Machine-learning estimates, not calculations

silicon, complex of Pd at a Si site and a Ni atom at an interstitial site by estimated HSE06 → complex binding energy with E_F at the valence band's top 0.36 eV
wurtzite AlN, Li_Al-Nb_Al complex by ML-predicted HSE06 → E_B (neutral) 6.36 eV
β-Ga2O3, nearest-neighbor pair of a vacant Ga site and a vacancy on the Ga site by ML-HSE06 → binding energy of the complex formed via v_Ga(-1) + v_Ga(-1) → v_Ga–v_Ga(-2) 0.62 eV
rutile TiO2, Ca substituting for Ti next to a N atom at an interstitial site by ML-HSE06 → charge-conserving binding energy for Ca_Ti(-2) + N_i(+3) → Ca_Ti–N_i(+1) 0.63 eV
molybdenite (MoS2) (P63/mmc), Hf atom occupying a Mo site next to substitutional Ti on the Mo sublattice by ML-HSE06 → binding energy with the Fermi level at the valence band's top 0.17 eV
3C-SiC (F-43m), hydrogen replacing a silicon atom beside a chlorine atom occupying a carbon site by ML-HSE06 → association energy for Cl_C(+1) + H_Si(-1) → Cl_C–H_Si(0) 3.97 eV
sapphire (Al2O3), O_Al substitution next to Zn on the Al site by ML-predicted HSE06 → energy released by the reaction O_Al(-3) + Zn_Al(-1) → O_Al–Zn_Al(-4) -0.53 eV
c-BAs, beryllium at a boron site next to sulfur in place of one arsenic atom by ML-predicted HSE06 → binding energy for Be_B(-1) + S_As(+1) → Be_B–S_As(0) 1.16 eV
bulk hexagonal BN, complex of a B atom occupying a N site and P in place of one B atom by estimated HSE06 → E_B (neutral) 4.17 eV
monoclinic HfO2 (P21/c), complex of a V_Hf vacancy and a V_Hf vacancy by ML-estimated HSE06 → energy gain upon v_Hf(-1) + v_Hf(-1) → v_Hf–v_Hf(-2) 1.62 eV
cubic Y2O3 (Ia-3), complex of indium on the yttrium site and a vacancy on the yttrium site by estimated HSE06 → reaction energy gain for In_Y(0) + v_Y(0) → In_Y–v_Y(0) 0.44 eV
Cu2O (Pn-3m), Cl on the O sublattice with an interstitial Ni atom as its nearest neighbour by ML-estimated HSE06 → reaction energy gain for Cl_O(+1) + Ni_i(+1) → Cl_O–Ni_i(+2) -0.42 eV
zinc-blende AlAs, vacant Al site next to substitutional O on the As site by ML-predicted HSE06 → fixed-charge binding energy (q = 0) 1.79 eV
HfZrO4 (Pc), Ag at a Hf site paired with Sr on the Hf site, an ordered alloy by ML-HSE06 → binding energy of the -5 complex -0.68 eV
wurtzite GaN, Sc at a site normally held by Ga immediately neighbouring Na on the Ga sublattice by ML-HSE06 → association energy for Na_Ga(-1) + Sc_Ga(0) → Na_Ga–Sc_Ga(-1) 0.05 eV
cubic diamond (carbon), substitutional Ge dopant paired with vanadium in an interstitial position by ML-estimated hybrid DFT (HSE06) → binding energy for Ge<sub>C</sub><sup>×</sup> + vanadium<sub>i</sub><sup>••</sup> ⇌ (Ge<sub>C</sub>-vanadium<sub>i</sub>)<sup>••</sup> (positive = bound) 0.26 eV